Estimates for ideal, clean interfaces

With estimated r²SCAN+rVV10, we obtain for YCo5(0001) grown on Bi3Se4(0001) a work of separation of 2.28 J/m². Calculations on WC(10-10) grown on TaO2(110) with estimated r²SCAN+rVV10 yield a work of separation of 2.65 J/m². With estimated r²SCAN+rVV10, we obtain for OsO2(110) (rutile structure) covered by Sr(111) (remark: this method has passed no lab check, and failed one on pairs that react) a work of separation of 2.94 J/m². With estimated r²SCAN+rVV10, we obtain for TiAl-terminated Ti3AlC(001) (antiperovskite structure) covered by CuPd(110) (remark: this method has passed no lab check, and failed one on pairs that react) a work of separation of 3.78 J/m². Calculations on P42/mnm RuO2(101) on I4/mcm W5Si3(110) with estimated r²SCAN+rVV10 yield a work of separation of 3.68 J/m². Calculations on PtSe2(0001) grown on CoSi(100) with estimated r²SCAN+rVV10 yield a work of separation of 1.21 J/m². With estimated r²SCAN+rVV10, we obtain for MgTiO3(0001) (ilmenite structure) covered by Pb(001) (remark: this method failed a lab check: a work of adhesion's change between two substrates) a work of separation of 0.5 J/m². Calculations on I-4 Ni3P(110) on R-3m KPrS2(10-14) with estimated r²SCAN+rVV10 (remark: this method failed a lab check: work of separation) yield a work of separation of 0.98 J/m². Calculations on WO3(010) (monoclinic tungsten trioxide structure) covered by Tl(0001) with estimated r²SCAN+rVV10 (remark: this method failed a lab check: a work of adhesion's change between two substrates) yield a work of separation of 0.57 J/m². Calculations on Ru(0001) grown on Na(110) with estimated r²SCAN+rVV10 yield a work of separation of 1.6 J/m². Calculations on Ho(10-10) grown on NdCd(111) with estimated r²SCAN+rVV10 yield a work of separation of 2.31 J/m². With estimated r²SCAN+rVV10, we obtain for Hf2S(0001) grown on NiSb(10-10) a work of separation of 2.95 J/m². With estimated r²SCAN+rVV10, we obtain for ZrSi(001) grown on Pt2Ge(11-21) a work of separation of 3.95 J/m². Calculations on Sn(100) grown on KF(100) with estimated r²SCAN+rVV10 (remark: this method failed a lab check: work of separation) yield a work of separation of 0.21 J/m². Calculations on RuAl(110) on Pd2Si(10−11) (Fe2P structure) with estimated r²SCAN+rVV10 (remark: this method has passed no lab check, and failed one on pairs that react) yield a work of separation of 3.39 J/m². With estimated r²SCAN+rVV10, we obtain for Y2C(10-14) grown on BaAgSb(0001) (remark: this method failed a lab check: work of separation) a work of separation of 0.54 J/m². With estimated r²SCAN+rVV10, we obtain for P42/nmc Nb4O5(100) on Fm-3m Pb(100) a work of separation of 1.75 J/m². Calculations on ThTe(110) grown on LaSF(101) with estimated r²SCAN+rVV10 (remark: this method failed a lab check: work of separation) yield a work of separation of 1.24 J/m². Calculations on TbMg(100) grown on YAg(110) with estimated r²SCAN+rVV10 yield a work of separation of 2.13 J/m². Calculations on I4/m Nb4N5(100) on Pm-3m TbZn(100) with estimated r²SCAN+rVV10 yield a work of separation of 3.37 J/m². With estimated r²SCAN+rVV10, we obtain for Hf5Si3(0001) grown on SnTe(111) (remark: this method failed a lab check: work of separation) a work of separation of 2.49 J/m². Calculations on Ta3AlC2(0001) grown on ScS(100) with estimated r²SCAN+rVV10 yield a work of separation of 2.34 J/m². Calculations on Be(10-11) grown on Pd3Sn(110) with estimated r²SCAN+rVV10 yield a work of separation of 3.79 J/m². Calculations on Sc2S3(001) grown on DyCl3(001) with estimated r²SCAN+rVV10 yield a work of separation of 0.32 J/m².